# Machine-learning estimates (not simulated directly)

Gd₃CBr₃ (P2₁/m) was studied in ML-r²SCAN+rVV10, where its ΔE_f with SOC equals -1.5 eV per atom. magnesium cadmium beryllium sulfide (MgCd₂BeS₄) (I-4) was studied in ML-r²SCAN+rVV10, where its ΔE_f with SOC equals -1.1 eV per atom. Within ML-r2SCAN, SrMg₂Ni₃ intermetallic (Cmcm) is found to have a ΔE_f with SOC of 0.0 eV per atom. Within ML-r2SCAN, Zr₁₃Rh₂ intermetallic (P-1) is found to have a ΔE_f with SOC of -0.2 eV per atom.